- ordered AlBr<sub>1.5</sub>Cl<sub>1.5</sub> in #148, at T = 300 K: ML-r2SCAN+rVV10 polycrystalline lattice thermal conductivity (100 nm grain size) 1.4 W/m-K